CuCoO₂(02-3) (P-1) | ML-r2SCAN | ionization energy 4.89 eV
In₀.₀₆₂₅Al₀.₆₂₅Ga₀.₃₁₂₅As/InP₀.₈₇₅As₀.₁₂₅ heterostructure, strained to InP (001) | ML-HSE06+SOC (remark: this method failed a lab check) | electron barrier from the first layer into the second -0.52 eV